# Predictions of a model fitted to DFT for known or invented materials (not first-principles results)

Within ML-r2SCAN+rVV10, K2BeBr4 (space group P21) is found to have an elastic shear modulus of 7.5 GPa.